Estimated by a model fitted to DFT

ML-HSE06 predicts that a complex of Sn substituting for Al and substitutional Ti on the Al site at nearest-neighbour separation in wurtzite AlN has a neutral-state association energy of 0.66 eV.
ML-estimated HSE06 predicts that a nearest-neighbor pair of a Li interstitial and S in place of one O atom in orthorhombic Si2N2O (remark: shallow levels aren't counted) has a thermodynamic charge transition level (+2/+1) from the valence band of 0.06 eV.
ML-HSE06 predicts that one N atom in an interstitial position with substitutional Ta on the Ga site as its nearest neighbour in wurtzite GaN in P63mc (remark: shallow levels aren't counted) has a thermodynamic charge transition level (0/-1) from the valence band of 3.15 eV.
ML-HSE06 gives the Fe_In substitutional defect directly beside a vacant As site in In0.5Ga0.5As, with In and Ga in alternate (001) planes (the real alloy is mostly random) an energy lowering upon pairing, Fe_In(-1) + v_As(+1) → Fe_In–v_As(0) of 0.66 eV.
ML-estimated HSE06 predicts that the F_O-Co_i pair in HfO2 in Pca21 has a binding energy of the complex formed via F_O(-1) + Co_i(-2) → F_O–Co_i(-3) of 0.94 eV.
estimated HSE06 gives a vacancy on the C sublattice with one Bi atom in place of a host C atom as its nearest neighbour in 4H-SiC in P63mc an equilibrium binding energy at mid-gap of 2.05 eV.
estimated HSE06 predicts that one Sn atom in place of a host Si atom and a single P atom replacing Si on neighbouring sites in beta-Si3N4 has a complex binding energy for total charge -5 of -1.33 eV.
estimated HSE06 predicts that Sc at a site normally held by Ga next to Li at a site normally held by Ga in zinc-blende GaAs in F-43m has a binding energy when E_F lies at the conduction band's bottom of 0.01 eV.
ML-estimated HSE06 gives Te substituting for Sb with a single I atom replacing Sb as its nearest neighbour in zinc-blende GaSb (remark: shallow levels aren't counted) a +3/+1 transition level relative to the CBM (downward) of 0.41 eV.
estimated HSE06 gives the nearest-neighbour pair of the Li_i defect and the V_Ge defect in alpha-quartz GeO2 a complex binding energy, v_Ge(-4) + Li_i(+1) → v_Ge–Li_i(-3) of 5.06 eV.
ML-estimated HSE06 gives the Sb_Zn substitutional defect immediately neighbouring interstitial H in zinc-blende ZnSe in F-43m an energy lowering upon pairing, Sb_Zn(+1) + H_i(-1) → Sb_Zn–H_i(0) of 1 eV.
estimated HSE06 gives one Ti atom in place of a host Zr atom with a single C atom replacing O as its nearest neighbour in Hf0.5Zr0.5O2 in hafnia's polar orthorhombic form, with Hf and Zr in alternate (001) planes (remark: shallow levels aren't counted) a +2/-2 thermodynamic level (from VBM) of 3.27 eV.